Estimated by a model fitted to DFT

estimated r2SCAN+rVV10 gives VTc(100) (Pm-3m) with an Ir2Si(001) (Pnma) overlayer a W_sep of 5.19 J/m^2.
estimated r2SCAN+rVV10 predicts that GaN(10-10) (P63mc) with a 6H SiC(0001)B overlayer has a W_sep of 3.07 J/m^2.
estimated r2SCAN+rVV10 gives TaIr3(110) (Pm-3m) with a V3Sb(110) (Pm-3n) overlayer a W_sep of 6.9 J/m^2.
estimated r2SCAN+rVV10 predicts that Ti2GaN(0001) (P63/mmc) with a ThRh3(111) (Pm-3m) overlayer has a W_sep of 5.17 J/m^2.
estimated r2SCAN+rVV10 predicts that Pd3Sn(100) (Pm-3m) with a Zr3O(0001) (R-3c) overlayer has a W_sep of 4.86 J/m^2.
estimated r2SCAN+rVV10 gives ZrO2(001) (P42/nmc) with a BaGeF6(10-10) (R-3m) overlayer a W_sep of 0.43 J/m^2.
estimated r2SCAN+rVV10 predicts that Fe(110) (Im-3m) with a Hf5Te4(110) (I4/m) overlayer has a W_sep of 2.17 J/m^2.
estimated r2SCAN+rVV10 gives Rb2CaH4(001) (I4/mmm) with a Ta4N5(100) (I4/m) overlayer (remark: this method failed a lab check: work of separation) a W_sep of 0.97 J/m^2.
estimated r2SCAN+rVV10 predicts that AlN(11-20) (P63mc) with a Fe4N(110) (Pm-3m) overlayer (remark: this method failed a lab check: work of separation) has a W_sep of 2.61 J/m^2.
estimated r2SCAN+rVV10 predicts that InVO4(010) (Cmcm) with a Ni3N(10-11) (P6322) overlayer (remark: this method failed a lab check: work of separation) has a W_sep of 1.64 J/m^2.
estimated r2SCAN+rVV10 gives CuGaS2(110) (I-42d) with a Zr2Se(100) (Pnnm) overlayer (remark: this method failed a lab check: work of separation) a W_sep of 1.62 J/m^2.
estimated r2SCAN+rVV10 gives Pd2B(110) (Pnnm) with a RuO2(100) (P42/mnm) overlayer a W_sep of 1.96 J/m^2.